Estimates from a network trained on simulations for materials that may not exist (not first-principles results).

Task: estimate the ML-r2SCAN+rVV10 result for cubic Cs2F11Ga2InMn in Fm-3m, No. 225.
Answer: bulk modulus B0 68 GPa

Q: What does ML-r2SCAN+rVV10 give for cubic Ba3InO in Pm-3m, No. 221?
A: The bulk modulus B0 is 35 GPa.